According to ML-r2SCAN+rVV10, the (10-12) surface of trigonal AlSiTe3 in P-31m has a valence band maximum below the vacuum level of 5.45 eV.
According to ML-r2SCAN+rVV10 with HSE06 band edges, a Sb2Te3(0001)/MgSe(100) junction has a VBO (film relative to the substrate) of 0.57 eV.